Properties predicted by machine learning for possibly hypothetical materials (not calculations):

compound, method, remark, result
CdS0.4375Se0.5625/GaAs0.6875Sb0.3125 on GaSb(001), ML-HSE06 + spin-orbit coupling, this method failed a lab check, valence band lineup (CdS₀.₄₃₇₅Se₀.₅₆₂₅ measured from GaAs₀.₆₈₇₅Sb₀.₃₁₂₅) -1.4 eV
GaP/AlSb on GaSb(001), ML-HSE06 + spin-orbit coupling, this method failed a lab check, valence band lineup (GaP measured from AlSb) 0.0 eV
GaAs0.625Sb0.375/Zn0.6875Cd0.1875Mg0.125Se on In0.3125Al0.6875As0.875Sb0.125(001), ML-HSE06 + spin-orbit coupling, this method failed a lab check, valence band lineup (GaAs₀.₆₂₅Sb₀.₃₇₅ measured from Zn₀.₆₈₇₅Cd₀.₁₈₇₅Mg₀.₁₂₅Se) 1.3 eV
In₀.₁₂₅Al₀.₀₆₂₅Ga₀.₈₁₂₅As₀.₁₂₅Sb₀.₈₇₅/In₀.₅₆₂₅Ga₀.₄₃₇₅As₀.₃₇₅Sb₀.₆₂₅ on AlSb(001), ML-HSE06 + spin-orbit coupling, this method failed a lab check, valence band lineup (In₀.₁₂₅Al₀.₀₆₂₅Ga₀.₈₁₂₅As₀.₁₂₅Sb₀.₈₇₅ measured from In₀.₅₆₂₅Ga₀.₄₃₇₅As₀.₃₇₅Sb₀.₆₂₅) 0.1 eV
In0.1875Ga0.8125As/Zn0.5Cd0.3125Mg0.1875Te on InP(001), ML-HSE06 + spin-orbit coupling, this method failed a lab check, valence band lineup (In₀.₁₈₇₅Ga₀.₈₁₂₅As measured from Zn₀.₅Cd₀.₃₁₂₅Mg₀.₁₈₇₅Te) 0.0 eV
In₀.₄₃₇₅Ga₀.₅₆₂₅As₀.₅₆₂₅P₀.₄₃₇₅/ZnSe on InP(001), ML-HSE06 + spin-orbit coupling, this method failed a lab check, valence band lineup (In₀.₄₃₇₅Ga₀.₅₆₂₅As₀.₅₆₂₅P₀.₄₃₇₅ measured from ZnSe) 0.6 eV
AlAs0.375P0.625/Al0.0625Ga0.9375As on Al0.1875Ga0.8125P(001), ML-HSE06 + spin-orbit coupling, this method failed a lab check, valence band lineup (AlAs₀.₃₇₅P₀.₆₂₅ measured from Al₀.₀₆₂₅Ga₀.₉₃₇₅As) -1.0 eV
GaAs0.8125Sb0.1875/In0.0625Al0.5Ga0.4375As0.375Sb0.625 on InP(001), ML-HSE06 + spin-orbit coupling, this method failed a lab check, valence band lineup (GaAs₀.₈₁₂₅Sb₀.₁₈₇₅ measured from In₀.₀₆₂₅Al₀.₅Ga₀.₄₃₇₅As₀.₃₇₅Sb₀.₆₂₅) 0.0 eV
Ga₀.₅₆₂₅In₀.₄₃₇₅P/Al₀.₅₆₂₅In₀.₄₃₇₅As on In₀.₇₅Al₀.₂₅As(001), ML-HSE06 + spin-orbit coupling, this method failed a lab check, valence band lineup (In₀.₄₃₇₅Ga₀.₅₆₂₅P measured from In₀.₄₃₇₅Al₀.₅₆₂₅As) 0.1 eV
Al0.1875Ga0.8125P/AlP0.9375Sb0.0625 on GaAs0.5625Sb0.4375(001), ML-HSE06 + spin-orbit coupling, this method failed a lab check, valence band lineup (Al₀.₁₈₇₅Ga₀.₈₁₂₅P measured from AlP₀.₉₃₇₅Sb₀.₀₆₂₅) 0.3 eV
Ga₀.₆₈₇₅In₀.₃₁₂₅As/Ga₀.₁₈₇₅Al₀.₈₁₂₅As on GaAs(001), ML-HSE06 + spin-orbit coupling, this method failed a lab check, valence band lineup (In₀.₃₁₂₅Ga₀.₆₈₇₅As measured from Al₀.₈₁₂₅Ga₀.₁₈₇₅As) 0.6 eV
Ge₀.₈₇₅Si₀.₁₂₅/GaSb on In₀.₁₂₅Al₀.₈₇₅As(001), ML-HSE06 + spin-orbit coupling, this method failed a lab check, valence band lineup (Si₀.₁₂₅Ge₀.₈₇₅ measured from GaSb) -0.5 eV
Al₀.₈₁₂₅In₀.₁₈₇₅N/Zn₀.₆₂₅Mg₀.₃₇₅O on ZnO(0001), ML-HSE06 + spin-orbit coupling, this method failed a lab check, valence band lineup (In₀.₁₈₇₅Al₀.₈₁₂₅N measured from Mg₀.₃₇₅Zn₀.₆₂₅O) 0.0 eV
Sn₀.₀₆₂₅Ge₀.₉₃₇₅/AlP₀.₆₈₇₅As₀.₃₁₂₅ on Ge(110), ML-HSE06 + spin-orbit coupling, this method failed a lab check, valence band lineup (Ge₀.₉₃₇₅Sn₀.₀₆₂₅ measured from AlAs₀.₃₁₂₅P₀.₆₈₇₅) 1.6 eV
In₀.₂₅Al₀.₁₂₅Ga₀.₆₂₅N/Ga₀.₉₃₇₅Al₀.₀₆₂₅N on Mg₀.₁₈₇₅Zn₀.₈₁₂₅O(101̄0), ML-HSE06 + spin-orbit coupling, this method failed a lab check, valence band lineup (In₀.₂₅Al₀.₁₂₅Ga₀.₆₂₅N measured from Al₀.₀₆₂₅Ga₀.₉₃₇₅N) 0.1 eV
Ge/Ge₀.₁₈₇₅Si₀.₈₁₂₅ on GaAs(001), ML-HSE06 + spin-orbit coupling, this method failed a lab check, valence band lineup (Ge measured from Si₀.₈₁₂₅Ge₀.₁₈₇₅) 0.5 eV